Surrogate-model predictions

When an Ir(001) coating on MoN-terminated MoN(112̄0) is calculated with ML-estimated r2SCAN+rVV10 (remark: this method has passed no lab check, and failed one on pairs that react), the interface separation energy is 4.43 J m⁻².

When a film of Pnnm CrB₄(101) on Fm3̄m La(100) is calculated with ML-estimated r2SCAN+rVV10, the work of separation per unit area is 3.59 J m⁻².

We ran ML-estimated r2SCAN+rVV10 on a film of Cmcm ZrGe₂(010) on Fd3̄m LaNi₂(111) and found that its work of separation per unit area is 2.81 J m⁻².

When a film of Pnma PdSi(101) on Fm3̄m YP(100) is calculated with ML-estimated r2SCAN+rVV10, the work of separation per unit area is 1.41 J m⁻².

When a film of P6₂22 NbSi₂(0001) on I4/mmm Ba₂SnO₄(001) is calculated with ML-estimated r2SCAN+rVV10 (remark: this method failed a lab check: work of separation), the work of separation per unit area is 1.25 J m⁻².

We ran ML-estimated r2SCAN+rVV10 on I4/mmm In(001) on P41212 SiO2(001) (remark: this method failed a lab check: work of separation) and found that its work of separation per unit area is 1.1 J m⁻².

We ran ML-estimated r2SCAN+rVV10 on a Ce(001) coating on Nb₂C(011̄2) (remark: this method has passed no lab check, and failed one on pairs that react) and found that its interface separation energy is 3.05 J m⁻².

We ran ML-estimated r2SCAN+rVV10 on a film of Pm3̄m Ti₃InN(100) on Fm3̄m NdS(100) and found that its work of separation per unit area is 2.15 J m⁻².

We ran ML-estimated r2SCAN+rVV10 on a film of Pmmn TaNi₃(100) on Pna2₁ MgSiN₂(100) (remark: this method failed a lab check: work of separation) and found that its work of separation per unit area is 2.94 J m⁻².

When a film of I4₁/amd Mo₂N(100) on P3̄m1 Ag₂F(101̄0) is calculated with ML-estimated r2SCAN+rVV10, the work of separation per unit area is 2.19 J m⁻².

When a film of I4₁md NbP(103) on I4/mmm WSi₂(001) is calculated with ML-estimated r2SCAN+rVV10, the work of separation per unit area is 2.58 J m⁻².

When a film of P6/mmm AlB₂(0001) on P3̄m1 MgO₂H₂(0001) is calculated with ML-estimated r2SCAN+rVV10 (remark: this method failed a lab check: work of separation), the work of separation per unit area is 0.46 J m⁻².